# Surrogate-model predictions for possibly hypothetical materials (not simulated directly)

Ho4Lu8Sc6O27 in C222, (010) surface / ML-r2SCAN / surface energy per unit area 1.48 J m⁻²
Ba-In-Ga compound Ba2InGa in P4/mmm / ML-r2SCAN / predicted bandgap 0.00 eV